Surrogate-model predictions for known or invented materials (not calculations)

With ML-HSE, we obtain for amorphous Sb11Se89 (remark: a learned potential made the glass) a predicted gap without tail states of 1.83 eV.
Calculations on amorphous La0.55Si0.4Ti0.05O1.191N0.356 with ML-HSE (remark: a learned potential made the glass) yield a predicted gap with tail states of 4.06 eV.
With ML-r2SCAN+D3, we obtain for amorphous Ga15Te85 (remark: a learned potential made the glass) a predicted gap without tail states of 0.88 eV.
Calculations on amorphous Sb23Te18Se59 with ML-HSE (remark: a learned potential made the glass) yield a predicted gap without tail states of 1.39 eV.
Calculations on amorphous As29S71 with ML-HSE (remark: a learned potential made the glass) yield a predicted gap without tail states of 2.80 eV.
Calculations on amorphous 38.6Al2O3-42.5SiO2-18.9Y2O3 (mol%) with ML-r²SCAN (remark: a learned potential made the glass) yield a predicted gap with tail states of 4.47 eV.
Calculations on amorphous Te0.84Ta0.09Y0.07O1.412N0.398 with ML-r²SCAN (remark: a learned potential made the glass) yield a predicted gap with tail states of 2.04 eV.
Calculations on amorphous Ge45Al16Se39 with ML-HSE (remark: a learned potential made the glass) yield a predicted gap without tail states of 1.91 eV.
With ML-r²SCAN, we obtain for amorphous Si72Sc15Ti7La6 oxynitride with 37% N (remark: a learned potential made the glass) a predicted gap with tail states of 2.37 eV.
Calculations on amorphous As30Ga6Se64 with ML-HSE (remark: a learned potential made the glass) yield a predicted gap without tail states of 2.10 eV.
With ML-HSE, we obtain for amorphous Si0.49Sc0.19Al0.17La0.15O0.984N0.507 (remark: a learned potential made the glass) a predicted gap with tail states of 4.25 eV.
With ML-r2SCAN+D3, we obtain for amorphous Ga3As15Se66S16 (remark: a learned potential made the glass) a predicted gap without tail states of 1.61 eV.
Calculations on amorphous Si28S72 with ML-r2SCAN+D3 (remark: a learned potential made the glass) yield a predicted gap without tail states of 3.09 eV.
With ML-r²SCAN, we obtain for amorphous 80.9SiO2-12.4Sc2O3-6.7TiO2 (mol%) (remark: a learned potential made the glass) a predicted gap with tail states of 3.67 eV.
Calculations on amorphous Si78Sr22 oxynitride with 17% N with ML-HSE (remark: a learned potential made the glass) yield a predicted gap with tail states of 4.55 eV.
With ML-r2SCAN+D3, we obtain for amorphous Sb28Ga23Ge9Se40 (remark: a learned potential made the glass) a predicted gap without tail states of 1.38 eV.
With ML-r2SCAN+D3, we obtain for amorphous As30Y14Sb11Te39Se6 (remark: a learned potential made the glass) a predicted gap without tail states of 1.30 eV.
Calculations on amorphous 59.1SiO2-25.8Y2O3-15.1TiO2 (mol%) with ML-r²SCAN (remark: a learned potential made the glass) yield a predicted gap with tail states of 3.42 eV.
Calculations on amorphous Ga78La22 oxide with ML-HSE (remark: a learned potential made the glass) yield a predicted gap with tail states of 4.48 eV.
Calculations on amorphous 67.4SiO2-23.9MgO-8.7Nb2O5 (mol%) with ML-r²SCAN (remark: a learned potential made the glass) yield a predicted gap with tail states of 3.41 eV.
Calculations on amorphous S31Sb32Se21Te16 with ML-HSE (remark: a learned potential made the glass) yield a predicted gap without tail states of 1.68 eV.
With ML-r²SCAN, we obtain for amorphous Sb58Al31Ti11 oxynitride with 24% N (remark: a learned potential made the glass) a predicted gap with tail states of 2.15 eV.
With ML-HSE, we obtain for amorphous 77.3SiO2-19.6Al2O3-3.1Y2O3 (mol%) (remark: a learned potential made the glass) a predicted gap with tail states of 5.85 eV.
With ML-HSE, we obtain for amorphous Si92Al8 oxynitride with 7% N (remark: a learned potential made the glass) a predicted gap with tail states of 5.51 eV.